These calculated values have been blurred a little, so none is exact

approximate r2SCAN predicts that mobile interstitial Fe, q = +3 in In2O3 (bixbyite, unpaired electrons: 5) has a migration barrier (in all three dimensions) of 0.86 eV.
approximate HSE06 gives a single P atom replacing Si adjacent to interstitial F in SiGe, ordered as zinc blende (the real alloy is random) (remark: P_Si(+1) can rearrange into a lower defect; F_i can rearrange into a lower defect) a binding energy of the neutral pair of 1.18 eV.
approximate HSE06 predicts that the first-neighbour pair formed by B at a site normally held by Al and the S_N substitutional defect in wurtzite AlN has a complex binding energy, B_Al(0) + S_N(+1) → B_Al–S_N(+1) of 0.92 eV.
approximate HSE06 gives a nearest-neighbor pair of a Ge_La substitution and a Ge_La substitution in hexagonal La2O3 a transition level for +2/0 relative to the VBM of 3.14 eV.